# A fitted model's guesses for known or invented materials (not first-principles results)

Calculations on the BaSr2O4 (3-1-21) surface [No. 148] with ML-r2SCAN+rVV10 yield an ionization potential of 3.24 eV.
With ML-r2SCAN+rVV10, we obtain for the ordered Ga0.25Al0.75N (10-10) surface [No. 156] an ionization potential of 5.78 eV.
Calculations on the (100) surface of Lu2CdSe4 [Pnma] with ML-r2SCAN+rVV10 yield an ionization potential of 6.16 eV.
With ML-r2SCAN+rVV10, we obtain for the ordered Sn0.5Ge0.5S2 (110) surface [No. 82] an ionization potential of 6.24 eV.
With ML-r²SCAN, we obtain for the (20-1) surface of Zn3Al2Se6 [C2] an ionization potential of 6.01 eV.
With ML-r2SCAN+D4, we obtain for the Sb2Te2S (0001) surface [No. 166] an ionization potential of 4.95 eV.
Calculations on the CsAl(CN2)2 (100) surface [No. 118] with ML-r²SCAN yield an ionization potential of 5.00 eV.
Calculations on the CoIn2Te4 (10-10) surface [No. 156] with ML-r²SCAN yield an ionization potential of 5.00 eV.
Calculations on the (001) surface of KAg3TeSe [C2/m] with ML-r2SCAN+rVV10 yield an ionization potential of 3.13 eV.
With ML-r²SCAN, we obtain for the La6Zr10HN19 (130) surface [No. 12] an ionization potential of 3.43 eV.
Calculations on the CdZn2Cl5 (110) surface [No. 12] with ML-r2SCAN+rVV10 yield an ionization potential of 7.00 eV.
With ML-r²SCAN, we obtain for the (210) surface of BeMgSe2 [Pna21] an ionization potential of 6.42 eV.
With ML-r2SCAN+rVV10, we obtain for the BeO (10-10) surface [No. 186] an ionization potential of 7.37 eV.
With ML-r2SCAN+rVV10, we obtain for the Mg3Be9Zn2Ni6Po8Te12 (001) surface [No. 121] an ionization potential of 4.67 eV.
Calculations on the CaGa2GeN4 (114) surface [No. 121] with ML-r²SCAN yield an ionization potential of 4.48 eV.
With ML-r²SCAN, we obtain for the Ga2SnS (110) surface [No. 122] an ionization potential of 4.89 eV.